Provenance: each value below was estimated by a machine-learned model emulating the named method, and none was calculated or measured. Some random noise has been added.

For a layer of Au(001) on a substrate of HfGeO4(001) (scheelite structure) with Si at a coverage of 1.23 ML sandwiched between them (remark: this method failed a lab check: a work of adhesion's change between two substrates), the surrogate r2SCAN+rVV10 relaxed separation work is about 0.95 J/m².
The table lists the surrogate HSE06 interstitial trapping energy (energy before capture minus energy after, neutral charge states throughout) for a vacancy whose nearest neighbours include one P in Si (Fd-3m) after capturing an extra Au atom between lattice sites as about 5.60 eV.
The relaxed work of separation (cost per unit area of detaching the film, with the impurity on the more favourable face) obtained with surrogate r2SCAN+rVV10 for Pb(001)/molybdenum disilicide-type WSi2(110) with a sheet density of 9.2e14 B atoms per cm² between film and substrate (remark: this method has passed no lab check, and failed one on pairs that react) is about 1.09 J/m².
In the surrogate r2SCAN+rVV10 description of an overlayer of Nb(110) on Al2O3(11-20) (corundum structure) with S at a dose of 1.1e15 cm^-2 at the buried interface (remark: this method failed a lab check: a work of adhesion's change between two substrates), the work of adhesion (energy per area to part the interface into relaxed surfaces, leaving the impurity where the energy is lower) is 0.58 J/m².
When interstitial Zn added to a monovacancy with two In substituted in its first shell in Ge (remark: all defects neutral) is treated with surrogate HSE06, the interstitial-to-cluster binding energy is 3.0 eV.
Using surrogate r2SCAN, we find that the relaxed work of separation (cost per unit area of detaching the film, with the impurity on the more favourable face) for the interface between Ag(111) and rock salt-type TaN(001) containing an amount of H equivalent to 0.19 ML (remark: not checked against measurements) is about 0.9 J/m².
The surrogate r2SCAN result for the solute segregation energy (energy with the dopant at its preferred interface site less that with it in the semiconductor) of one Cr atom in an interstitial position at the interface between NiSi and SiGe(110) (remark: an idealized interface) is about -2.06 eV.
Next is one Sc atom in an interstitial position captured by a vacancy on the Ti sublattice in TiO2 (P42/mnm), where surrogate HSE06 puts the pair binding energy (energy of the isolated neutral defects minus that of the neutral pair) at 8.5 eV.
Based on surrogate HSE06, the pairing energy (isolated neutral defects minus neutral pair, positive if bound) for the 1NN complex of interstitial vanadium with the C-on-S substitution in WS2 (P63/mmc) is estimated at about 3.16 eV.
The surrogate r2SCAN prediction for the separation energy per unit area (after relaxation, impurity kept on the side that minimizes the energy) of Cu(111) on TaSi2(0001) (C40 structure) with a sheet density of 2.5e14 S atoms per cm² where the two meet (remark: not checked against measurements) is 1.7 J/m2.
In surrogate r2SCAN, the relaxed separation work associated with an interface holding an amount of O equivalent to 0.62 ML between Au(001) and rock salt-type NaCl(110) (remark: not checked against measurements) is 0.01 J/m².
For an interface between ScGa3 (relaxed from COD 1523115) and Si(110) containing the Nb_i defect (remark: an idealized interface), the surrogate r2SCAN segregation energy (minimum dopant energy over interface sites minus its energy within the semiconductor) is -1.59 eV.
The surrogate r2SCAN functional places the segregation energy (best interface site versus semiconductor bulk, negative values favour pile-up) for substitutional Sn in the interfacial region of Ti2In5/Si(111) (remark: an idealized interface) at -0.8 eV.
When the B_i defect placed at the Pd2Ge-on-Si(111) interface (remark: an idealized interface) is treated with surrogate r2SCAN, the segregation energy (final minus initial energy as the dopant leaves the semiconductor interior for the best interface site) is -2.8 eV.
In the surrogate r2SCAN description of the H_i defect at the Si(001) face beneath a layer of amorphous Si0.9Ge0.1O2 (remark: an idealized interface; a learned potential made the glass), the segregation energy is -2.1 eV.
Surrogate HSE06 puts the pairing energy (isolated neutral defects minus neutral pair, positive if bound) for the Ag interstitial as a nearest neighbour of Te at a site normally held by O in monoclinic HfO2 at 0.4 eV.
